In place of calculations or measurements, all entries below give a machine-learned model's estimate of what the named method would yield. Some random noise has been added.

Property: binding energy (positive if they attract) (between neutral defects); system: an interstitial Cr atom neighboring a Ni-on-N substitution in sinoite (Si₂N₂O); ML-estimated HSE06 value: 3.69 eV.
When a P_La-Si_O pair in rhombohedral perovskite lanthanum aluminium oxide is treated with ML-estimated HSE06, the binding energy of the complex (> 0 is attractive) for neutral defects is 6.2 eV.
Checked the ML-estimated r2SCAN interface segregation energy (lowest-energy interface site minus semiconductor bulk site) for one bismuth atom in place of a host Si atom at the boundary between Si(100) and a film of Ni₅Ga₃ (relaxed from COD 1523251) (remark: an idealized interface) and got about -0.9 eV.
Our ML-estimated HSE06 estimate of the complex binding energy for neutral defects (energy cost of separating the pair) for Cl on As's site next to interstitial Ni in zinc-blende GaAs (F-43m) is 0.54 eV.
The ML-estimated HSE06 functional places the pairing energy (neutral defects, positive if bound) for Cl on Te's site next to Mn on Cd's site in zinc-blende CdTe (F-43m) at 0.50 eV.
Question: For the Ag–Cu complex (Ag_Ga–Cu_Ga) in GaP, what is the binding energy (positive if they attract) (between neutral defects) in ML-estimated HSE06? Answer: 0.5 eV.
In ML-estimated HSE06, the binding energy (positive if they attract) (between neutral defects) associated with the (Nb(Hf)–Sr(Hf)) defect complex in o-HfO2 (Pca21, no. 29) is about 5.4 eV.
Q: What is the ML-estimated r2SCAN+rVV10 film-substrate work of separation (including relaxation, with the impurity remaining on the surface where it is more stable) for a film of Ir(111) on V-terminated aluminium diboride-structured VB₂(0001) with chlorine at a coverage of 1/3 ML at the interface (remark: this method has passed no lab check, and failed one on pairs that react)? A: about 0.5 J/m².
For the Ni–Al complex (Ni(i)–Al(i)) in h-boron nitride (P63/mmc, #194), the binding energy (positive if they attract) (between neutral defects) expected from ML-estimated HSE06 is 2.6 eV.
Note on the Nb₆C₅/Si(111) heterointerface hosting an interstitial sulfur atom (remark: an idealized interface): segregation energy (negative when the best interface site is more stable than a site inside the semiconductor) with ML-estimated r2SCAN is -3.5 eV.
According to ML-estimated r2SCAN, the segregation energy (energy change on moving the dopant from inside the semiconductor to its most stable interface site) for interstitial nitrogen sitting between the ScPt₃ film and the Si(100) surface (remark: an idealized interface) equals -1.7 eV.
Checked the ML-estimated HSE06 binding energy (positive if they attract) (between neutral defects) for a defect pair of a vanadium interstitial defect and a Co interstitial defect in zinc-blende BAs and got about 1.21 eV.
Turning to zinc at an interstitial site at the interface of Si(100) with an overlayer of PtGe₂ (remark: an idealized interface), the ML-estimated r2SCAN bulk-to-interface segregation energy amounts to about -2.2 eV.
When V_In-Mn_In in InP is treated with ML-estimated HSE06, the binding energy (positive if they attract) (between neutral defects) is about 0.7 eV.
